Estimated by a model fitted to DFT

YZn (110)/Ti3InN (110) interface by ML-predicted r2SCAN+rVV10 → work of interfacial separation 2.91 J m⁻²
Sb (0001)/Ta2B (101) interface by ML-predicted r2SCAN+rVV10 → work of interfacial separation 2.55 J m⁻²